# Approximate values from a learned model for possibly hypothetical materials (not calculations)

Formula, Space group, Theory, Orientation-averaged linear expansion coefficient α(300 K) [×10⁻⁶ K⁻¹]
Zn2TeS, P4bm, ML-r2SCAN+rVV10, 8